Q: What does ML-r²SCAN with HSE06's shift give for melt-quenched amorphous Se44Te33W12Si11 (remark: a learned potential made the glass; this method failed a lab check)?
A: The predicted optical band gap (Tauc) is 1.12 eV.

Task: estimate the ML-r²SCAN with HSE06's shift result for amorphous Nb24Se76 (remark: a learned potential made the glass; this method failed a lab check).
Answer: predicted optical band gap (Tauc) 1.50 eV

Q: What does ML-r²SCAN with HSE06's shift give for melt-quenched amorphous Hf51S26Ge14Sb9 (remark: a learned potential made the glass; this method failed a lab check)?
A: The predicted optical band gap (Tauc) is 2.41 eV.

Task: estimate the ML-r²SCAN with HSE06's shift result for melt-quenched amorphous La2O3-doped ZrO2 (2 mol% La2O3) (remark: a learned potential made the glass; this method failed a lab check).
Answer: predicted optical band gap (Tauc) 5.07 eV

Task: estimate the ML-r²SCAN with HSE06's shift result for melt-quenched amorphous B2O3-ZnO-SiO2 (31.6 mol% B2O3 and 30.3 mol% SiO2, balance ZnO) (remark: a learned potential made the glass; this method failed a lab check).
Answer: predicted optical band gap (Tauc) 5.14 eV

Q: What does ML-r²SCAN with HSE06's shift give for melt-quenched amorphous Hf0.87Zr0.13O0.8N0.8 (remark: a learned potential made the glass; this method failed a lab check)?
A: The predicted optical band gap (Tauc) is 3.15 eV.

Task: estimate the ML-r²SCAN with HSE06's shift result for melt-quenched amorphous WO3-PbO-TeO2 (39 mol% PbO and 20 mol% TeO2, balance WO3) (remark: a learned potential made the glass; this method failed a lab check).
Answer: predicted optical band gap (Tauc) 3.81 eV

Q: What does ML-r²SCAN with HSE06's shift give for melt-quenched amorphous Te87Ge7Si6 (remark: a learned potential made the glass; this method failed a lab check)?
A: The predicted optical band gap (Tauc) is 0.60 eV.

Task: estimate the ML-r²SCAN with HSE06's shift result for amorphous Si54La36B10 oxide (remark: a learned potential made the glass; this method failed a lab check).
Answer: predicted optical band gap (Tauc) 6.48 eV

Q: What does ML-r²SCAN with HSE06's shift give for melt-quenched amorphous TeO2-SiO2-TiO2-Al2O3 (32 mol% SiO2, 20.6 mol% TiO2 and 3.1 mol% Al2O3, balance TeO2) (remark: a learned potential made the glass; this method failed a lab check)?
A: The predicted optical band gap (Tauc) is 3.83 eV.

Task: estimate the ML-r²SCAN with HSE06's shift result for amorphous Ba85B15 oxide (remark: a learned potential made the glass; this method failed a lab check).
Answer: predicted optical band gap (Tauc) 3.73 eV

Q: What does ML-r²SCAN with HSE06's shift give for melt-quenched amorphous La0.69Al0.2Bi0.11O1.5 (remark: a learned potential made the glass; this method failed a lab check)?
A: The predicted optical band gap (Tauc) is 3.98 eV.

Task: estimate the ML-r²SCAN with HSE06's shift result for amorphous P41Si12Sb10Se37 (remark: a learned potential made the glass; this method failed a lab check).
Answer: predicted optical band gap (Tauc) 1.32 eV

Q: What does ML-r²SCAN with HSE06's shift give for melt-quenched amorphous HfO2-Al2O3-La2O3-Nb2O5 (10.2 mol% Al2O3, 8.9 mol% La2O3 and 8.3 mol% Nb2O5, balance HfO2) (remark: a learned potential made the glass; this method failed a lab check)?
A: The predicted optical band gap (Tauc) is 4.57 eV.

Q: What does ML-r²SCAN with HSE06's shift give for amorphous Sb38Ge33Se29 (remark: a learned potential made the glass; this method failed a lab check)?
A: The predicted optical band gap (Tauc) is 0.34 eV.

Q: What does ML-r²SCAN with HSE06's shift give for melt-quenched amorphous Ti0.76Zr0.24O2 (remark: a learned potential made the glass; this method failed a lab check)?
A: The predicted optical band gap (Tauc) is 4.08 eV.

Task: estimate the ML-r²SCAN with HSE06's shift result for melt-quenched amorphous La2O3-doped ZrO2 (2.6 mol% La2O3) (remark: a learned potential made the glass; this method failed a lab check).
Answer: predicted optical band gap (Tauc) 5.08 eV

Task: estimate the ML-r²SCAN with HSE06's shift result for melt-quenched amorphous Ta56Ge28Si16 (remark: a learned potential made the glass; this method failed a lab check).
Answer: predicted optical band gap (Tauc) 2.75 eV

Q: What does ML-r²SCAN with HSE06's shift give for melt-quenched amorphous Se29Te28Ge27As16 (remark: a learned potential made the glass; this method failed a lab check)?
A: The predicted optical band gap (Tauc) is 0.89 eV.

Q: What does ML-r²SCAN with HSE06's shift give for amorphous Zn43Ta35Nb22 oxide (remark: a learned potential made the glass; this method failed a lab check)?
A: The predicted optical band gap (Tauc) is 4.39 eV.

Q: What does ML-r²SCAN with HSE06's shift give for melt-quenched amorphous HfO2-SiO2-Na2O (20.7 mol% SiO2 and 8.7 mol% Na2O, balance HfO2) (remark: a learned potential made the glass; this method failed a lab check)?
A: The predicted optical band gap (Tauc) is 5.71 eV.

Q: What does ML-r²SCAN with HSE06's shift give for melt-quenched amorphous Al2O3-Ta2O5-HfO2 (26.1 mol% HfO2 and 15.7 mol% Ta2O5, balance Al2O3) (remark: a learned potential made the glass; this method failed a lab check)?
A: The predicted optical band gap (Tauc) is 5.09 eV.

Q: What does ML-r²SCAN with HSE06's shift give for amorphous B85Si15 oxynitride with 45% N (remark: a learned potential made the glass; this method failed a lab check)?
A: The predicted optical band gap (Tauc) is 5.07 eV.

Q: What does ML-r²SCAN with HSE06's shift give for melt-quenched amorphous Al2O3/B2O3-doped SiO2 (8.3 mol% Al2O3 and 2.2 mol% B2O3) (remark: a learned potential made the glass; this method failed a lab check)?
A: The predicted optical band gap (Tauc) is 7.26 eV.